Al2 C1 Ho1 Ni2 (room temperature) — ML-estimated elastic constant C11: 210 gigapascals